However they are worded, all statements below give machine-learned estimates of the named method's results, not calculations or measurements. Some random noise has been added.

Note that the ML-r²SCAN dopant segregation energy (positive if the dopant prefers the semiconductor interior to every interface site) for an interstitial Pt atom at the plane of contact between Ba0.8La0.2O1.1 and Si (001) (remark: an idealized interface; a learned potential made the glass) is about -0.2 eV.
Using ML-HSE06, we find that the pairing energy (isolated defects minus complex) for neutral pair from neutral constituents for the Ag interstitial complexed with Cr incorporated on the Ga sublattice in CuAu-I ordered In0.5Ga0.5As (compositionally ordered alloy) is 0.26 eV.
When the Al_Si substitutional defect at the junction of Mo3Ge (A15) and Si (110) (remark: an idealized interface) is treated with ML-r²SCAN, the segregation energy per atom (most stable interface position minus a position inside the semiconductor) is -1.86 eV.
For the Mn_i defect at the plane of contact between Si0.6Ca0.4O1.16N0.29 and SiGe (001) (remark: an idealized interface; a learned potential made the glass), the dopant segregation energy (best interface site relative to the semiconductor interior, negative if the interface is preferred) expected from ML-r²SCAN is about 0.19 eV.
For reference, the ML-r²SCAN segregation energy (final minus initial energy as the dopant leaves the semiconductor interior for the best interface site) for one Mo atom in an interstitial position in the interfacial region of Nb6C5/Si (111) (remark: an idealized interface) is -1.8 eV.
For a Sc dopant on a Ge site next to Zn in an interstitial position in zinc-blende SiGe (atomically ordered alloy), we find the ML-HSE06 E_bind (neutral defects, > 0 is attractive) to be about 3.43 eV.
